About these data: all values are estimated by a machine-learned model of the named method and are neither calculated nor measured. Some random noise has been added.

Using ML-predicted r2SCAN+rVV10, we find that the relaxed work of adhesion for the interface between Na(110) and TiO2-terminated cubic perovskite-type SrTiO3(001) containing 9.9 atoms of C per square nanometre (remark: this method failed a lab check: a work of adhesion's change between two substrates) is 0.4 J m⁻².
As for Pt3Sn(111) deposited over 8.0 atoms/nm² of S on wolframite-type InTaO4(010) (remark: not checked against measurements), the work of separation with ML-predicted DFT (r2SCAN) comes out at 0.11 J m⁻².
In the ML-predicted hybrid DFT (HSE06) description of a Li–Pd defect pair (Li_Sn–Pd_i) in α-SnO (P4/nmm), the Eb (positive means attraction) for neutral defects is 0.7 eV.
Going by ML-predicted DFT (r2SCAN), the work of separation for the interface between TiN(001) and C40-type TaSi2(10-11) containing B impurities at 7.2e14 cm⁻² (remark: not checked against measurements) should be 1.0 J m⁻².
Result for interstitial Pd at the interface between PdGe (MnP type) and Si(111) (remark: an idealized interface), ML-predicted DFT (r2SCAN) level, interface segregation energy: about -1.8 eV.
Going by ML-predicted r2SCAN+rVV10, the relaxed work of separation (impurity left on the energetically preferred surface) for Ta(110) bonded to HfO2(001) (tetragonal zirconia type) with C at a coverage of 2/3 ML in between (remark: this method failed a lab check: a work of adhesion's change between two substrates) should be 1.5 J m⁻².
The total binding energy (energy released on assembling the neutral cluster from isolated neutral defects) for a cluster of two Mg and one Sn substituted next to a vacancy in α-germanium, according to ML-predicted hybrid DFT (HSE06), is 3.70 eV.
Turning to YZn3 on Si(110) with the vanadium interstitial at the interface (remark: an idealized interface), the ML-predicted DFT (r2SCAN) segregation energy per atom (most stable interface position minus a position inside the semiconductor) amounts to -1.7 eV.
ML-predicted hybrid DFT (HSE06) puts the E_bind (neutral defects, isolated defects minus complex) for the C-Zr pair (C_i–Zr_Si) in zincblende Si0.5Ge0.5 (an ordered alloy) at about 1.8 eV.
Note on the Mo monovacancy with the Mo vacancy as its nearest neighbour in single-layer MoSe2: complex binding energy (sum of the two neutral formation energies minus that of the neutral pair) with ML-predicted hybrid DFT (HSE06) is 1.41 eV.
The binding energy (positive if they attract) (between neutral defects) obtained with ML-predicted hybrid DFT (HSE06) for Bi on O's site next to Re on Zn's site in InGaZnO4 (P2/m, an ordered alloy) is 1.59 eV.
In the ML-predicted r2SCAN+rVV10 description of Sb(0001) on K2NiF4-type Sr2TiO4(001) with 4.2 C atoms per square nanometre trapped beneath the film (remark: this method failed a lab check: a work of adhesion's change between two substrates), the film-substrate work of separation (including relaxation, with the impurity remaining on the surface where it is more stable) is 0.3 J m⁻².
For a complex of one vacancy and one Zn and two Ga on adjoining lattice sites in elemental silicon, the cluster binding energy (isolated neutral vacancy and dopants minus the neutral cluster) at the ML-predicted hybrid DFT (HSE06) level of theory is 4.6 eV.
For As on O's site next to Ti on Zr's site in monoclinic ZrO2 (P21/c), we find the ML-predicted hybrid DFT (HSE06) complex binding energy for neutral pair from neutral constituents (positive means attraction) to be 0.01 eV.
